compound	symmetry	functional	E$_f$ [eV/atom]
Sr2Sn4PdPtC2	I-4m2	ML-r²SCAN	-0.4
Sc5Ge3N	P63/mcm	ML-r²SCAN	-1.2
TlY$_4$N$_3$	P6$_3$/mmc	ML-r²SCAN	-1.6
ScAlRhGa	F-43m	ML-r²SCAN	-0.8
RaEu$_2$Ag$_4$Bi$_3$Sb$_3$Pt$_2$	P1	ML-r²SCAN+rVV10	-0.6
BaLa$_2$Ni	R3m	ML-r²SCAN	-0.1
La4Yb4Zr4Ta3Ge3	P4/mmm	ML-r²SCAN	-0.3
RbAgZrSeS$_2$	P2$_1$/m	ML-r²SCAN+rVV10	-1.4